VBiCa₂O₆ (Cmc2₁, no. 36), substitutional hafnium impurity at the vanadium site (Hf(V)), in the growth regime where the defect forms most readily
functional: ML-r2SCAN with HSE06 band edges
remark: further charges may be stable
defect formation energy E^f for a mid-gap Fermi level: 0.60 eV

BeMgS₂ (Pca2₁, no. 29), substitutional chlorine impurity at the sulfur site (Cl(S))
functional: an ML model of the study of a defect (r2SCAN, against HSE06's band edges, with one trapped carrier's self-interaction removed)
remark: further charges may be stable
defect formation enthalpy at mid-gap EF under the growth conditions most favourable to the defect: 0.29 eV

CaNa₂O₂ (P3̄m1, no. 164), oxygen self-interstitial (Oᵢ), in the growth regime where the defect forms most readily
functional: ML-r2SCAN with HSE06 band edges
remark: further charges may be stable
defect formation energy E^f for a mid-gap Fermi level: 1.63 eV

Al₅GaIn₅ScTeS₁₇ (P1, no. 1), substitutional silicon impurity at the aluminum site (Si(Al))
functional: an ML model of the study of a defect (r2SCAN, against HSE06's band edges, with one trapped carrier's self-interaction removed)
remark: further charges may be stable
defect formation enthalpy at mid-gap EF under the growth conditions most favourable to the defect: 0.12 eV